Machine-learning estimates, not calculations

Mo(110) (Im-3m) with a PtSi(101) (Pnma) overlayer / ML-predicted r2SCAN+rVV10 / work of separation: 4.01 J/m²
MnIr(110) (P4/mmm) with a LaMg(110) (Pm-3m) overlayer / ML-predicted r2SCAN+rVV10 / work of separation: 3.16 J/m²